Task: estimate the ML-HSE06 + spin-orbit coupling result for the junction between GaSb$_{0.625}$P$_{0.375}$ and In$_{0.0625}$Al$_{0.625}$Ga$_{0.3125}$Sb, strained to InP (110) (remark: this method failed a lab check).
Answer: conduction band offset E$_c$(In$_{0.0625}$Al$_{0.625}$Ga$_{0.3125}$Sb) − E$_c$(GaP$_{0.375}$Sb$_{0.625}$) 0.08 eV